Machine-learning estimates, not calculations

compound  functional  remark  work of separation [J/m²]
CdCl2(0001)/Ca3PN(110) stack  surrogate r2SCAN+rVV10  -  0.51
P-3m1 Sm2O2S(0001) on R-3m RbHoO2(10-11)  surrogate r2SCAN+rVV10  -  0.56
ThGe(100)/LuN(100) stack  surrogate r2SCAN+rVV10  this method failed a lab check: work of separation  1.01
Pm-3m MgPd(100) on Pm-3m Ni3Ge(110)  surrogate r2SCAN+rVV10  -  3.35
Mg2Sn(110)/PbS(110) stack  surrogate r2SCAN+rVV10  -  0.74
P63/mmc Hf2S(10-12) on F-43m Li2AgSb(100)  surrogate r2SCAN+rVV10  this method failed a lab check: work of separation  2.19
Pnma LaInO3(100) on Fm-3m Li2S(110)  surrogate r2SCAN+rVV10  -  1.24
Pd5B2(100)/HoRh(110) stack  surrogate r2SCAN+rVV10  -  3.16
TaO2(101)/InTe(111) stack  surrogate r2SCAN+rVV10  -  0.93
Pnma BaCeO3(001) on F-43m SiC(110)  surrogate r2SCAN+rVV10  -  2.32
Si(111)/PrBr3(10-10) stack  surrogate r2SCAN+rVV10  -  0.5
TiAl3(101)/TaC(100) stack  surrogate r2SCAN+rVV10  -  2.31